Surrogate-model predictions

1. polar orthorhombic HfO2, complex of substitutional carbon on the oxygen sublattice and substitutional lutetium on the hafnium sublattice: ML-HSE06 (remark: shallow levels aren't counted) (+3/+2) level measured from the valence band maximum 3.01 eV
2. rhombohedral perovskite LaAlO3, nearest-neighbour pair of Cd on the Al sublattice and P on the O sublattice: ML-estimated HSE06 (remark: shallow levels aren't counted) thermodynamic +2/0 level above the valence band 2.18 eV
3. zinc-blende CdTe, O at an interstitial site immediately neighbouring As occupying one Cd site: surrogate HSE06 (remark: shallow levels aren't counted) E(+1/-1) − E_VBM 1.18 eV
4. Hf0.5Zr0.5O2 in hafnia's polar orthorhombic form, with Hf and Zr in alternate (001) planes, Zn_Hf substitutional defect in the first coordination shell of a single Sc atom replacing Zr: ML-HSE06 (remark: shallow levels aren't counted) position of the -1/-3 level above the VBM 1.47 eV
5. 3C-SiC, In_C substitution next to a Ni_C substitution: ML-estimated HSE06 (remark: shallow levels aren't counted) transition level above valence band (+2/+1) 0.72 eV
6. hafnon, HfSiO4, nearest-neighbor pair of a F atom at an interstitial site and Si substituting for Hf: ML-estimated HSE06 (remark: shallow levels aren't counted) (0/-1) level measured from the valence band maximum 1.94 eV
7. bixbyite In2O3, Li-on-In substitution immediately neighbouring Si on the In sublattice: ML-estimated HSE06 (remark: shallow levels aren't counted) transition level for 0/-1 relative to the VBM 1.19 eV
8. β-Ga2O3, K on Ga's site next to interstitial F: estimated HSE06 (remark: shallow levels aren't counted) E(-2/-3) − E_VBM 2.34 eV
9. monoclinic ZrO2 in P21/c, P on O's site next to interstitial Co: estimated HSE06 (remark: shallow levels aren't counted) position of the 0/-1 level above the VBM 4.2 eV
10. hexagonal GaN, substitutional Re on the Ga site adjacent to an interstitial Ga atom: ML-HSE06 (remark: shallow levels aren't counted) transition level above valence band (+2/+1) 2.13 eV
11. cubic BAs, complex of F at an As site and the B vacancy: estimated HSE06 (remark: shallow levels aren't counted) position of the -1/-2 level above the VBM 1.65 eV
12. α-Al2O3, 1NN complex of one Ni atom in place of a host Al atom with substitutional Ge on the Al site: ML-estimated HSE06 (remark: shallow levels aren't counted) thermodynamic charge transition level (+1/0) from the valence band 1.55 eV
13. orthorhombic Si2N2O, Re substituting for Si and O substituting for N on neighbouring sites: estimated HSE06 (remark: shallow levels aren't counted) transition level for +1/0 relative to the VBM 3.39 eV
14. beta-Si3N4 in P63/m, extra, interstitial oxygen atom beside calcium replacing a silicon atom: estimated HSE06 (remark: shallow levels aren't counted) transition level above valence band (+1/0) 0.47 eV
15. wurtzite AlN, Na on the Al sublattice adjacent to the Se-on-N substitution: ML-estimated HSE06 (remark: shallow levels aren't counted) +1/-1 level relative to the VBM 1.61 eV
16. rutile TiO2, first-neighbour pair formed by interstitial C and the K interstitial: ML-HSE06 (remark: shallow levels aren't counted) +5/+3 level relative to the VBM 2.15 eV
17. wurtzite ZnO in P63mc, C_Zn substitution paired with Cu at a Zn site: estimated HSE06 (remark: shallow levels aren't counted) transition level above valence band (+2/+1) 1.82 eV
18. cubic BN, substitutional Re on the B site paired with the O-on-N substitution at nearest-neighbour distance: ML-predicted HSE06 (remark: shallow levels aren't counted) transition level above valence band (0/-1) 4.79 eV
19. silicon, Pt substituting for Si paired with a Be atom at an interstitial site: ML-HSE06 (remark: shallow levels aren't counted) ε(0/-1) above the valence band maximum 0.89 eV
20. alpha-quartz GeO2, interstitial fluorine beside a Zn_Ge substitution: ML-predicted HSE06 (remark: shallow levels aren't counted) thermodynamic charge transition level (0/-1) from the valence band 1.72 eV
21. InGaZnO4 in P2/m, first-neighbour pair formed by a single Li interstitial and P on the Zn sublattice, an ordered alloy: ML-HSE06 (remark: shallow levels aren't counted) energy of the +3/+2 transition above the valence band top 1.89 eV
22. diamond, one Fe atom in an interstitial position and Si on the C sublattice on neighbouring sites: ML-HSE06 (remark: shallow levels aren't counted) position of the +1/0 level above the VBM 3.49 eV
23. zinc-blende GaAs in F-43m, indium at a gallium site paired with tantalum replacing a gallium atom: ML-estimated HSE06 (remark: shallow levels aren't counted) (+2/+1) level measured from the valence band maximum 0.6 eV
24. rutile SnO2, Mg_Sn substitutional defect adjacent to a single Fe interstitial: estimated HSE06 (remark: shallow levels aren't counted) ε(+1/0) − E_V 1.65 eV
25. zinc-blende InP, Sr substituting for In next to the In vacancy: surrogate HSE06 (remark: shallow levels aren't counted) -1/-2 level, VBM-referenced 1.06 eV
26. diamond-cubic Ge in Fd-3m, C_Ge-Te_Ge complex: ML-estimated HSE06 (remark: shallow levels aren't counted) transition level above valence band (+2/+1) 0.37 eV
27. hexagonal La2O3, Ge_La-Ti_La complex: ML-HSE06 (remark: shallow levels aren't counted) energy of the -1/-3 transition above the valence band top 4.44 eV
28. In0.5Ga0.5As, with In and Ga in alternate (001) planes (the real alloy is mostly random), nearest-neighbour pair of the Be-on-Ga substitution and a single K atom replacing In: ML-predicted HSE06 (remark: shallow levels aren't counted) thermodynamic charge transition level (0/-1) from the valence band 0.16 eV
29. 2H-WS2, extra Cr atom between lattice sites and Mo at a site normally held by W on neighbouring sites: ML-predicted HSE06 (remark: shallow levels aren't counted) location of ε(+2/+1) above the valence band edge 0.58 eV
30. 2H-MoS2 in P63/mmc, S on the Mo sublattice next to a vacancy left by a missing S atom: ML-HSE06 (remark: shallow levels aren't counted) energy of the -1/-2 transition above the valence band top 0.98 eV
31. zinc-blende GaP, C_P-Mg_Ga complex: estimated HSE06 (remark: shallow levels aren't counted) location of ε(-1/-2) above the valence band edge 0.42 eV
32. rock-salt MgO, complex of a Nb_Mg substitution and a potassium interstitial: ML-predicted HSE06 (remark: shallow levels aren't counted) (+3/+2) level measured from the valence band maximum 3.24 eV